# Learned estimates of DFT results

- CaMgAlAsN4 (space group P31, #144): ML-HSE06 estimated E_gap 4.1 eV
- Zr3V3N8O4 (space group I41md, #109): ML-HSE06 estimated E_gap 0.0 eV
- TiPtZn2 (space group Cmcm, #63): ML-HSE06 estimated E_gap 0.0 eV
- SrMg2Al2N4 (space group P4/m, #83): ML-DD-RSH-CAM with spin-orbit coupling estimated E_gap 4.4 eV
- KInAuBr4Cl3 (space group Cc): ML-HSE06 estimated E_gap 2.3 eV
- Y2BTiO6 (space group P21/c): ML-HSE06 estimated E_gap 2.6 eV
- KSbTe2 (space group P-3m1, #164): ML-HSE06 estimated E_gap 1.2 eV
- ScTaAs2S2 (space group Cc, #9): ML-HSE06 estimated E_gap 0.1 eV
- Li4Zn3S5 (space group Cmcm, #63): ML-HSE06 estimated E_gap 3.9 eV
- Y2CSe (space group R-3m, #166): ML-HSE06 estimated E_gap 0.2 eV
- bazzite (Be3Sc2Si6O18): ML-HSE06 estimated E_gap 6.5 eV
- Ca3Al2Rh4Se12 (space group Fd-3m, #227): ML-DD-r2SCANH with spin-orbit coupling estimated E_gap 1.5 eV